YMnIr (Imma), Ir and Y on each other's sites, charge: 0 / ML-r²SCAN / site-exchange energy for two neighboring atoms 3.30 eV
Cu2Ni2O5 (C2/m) / ML-r2SCAN+U / G 57 GPa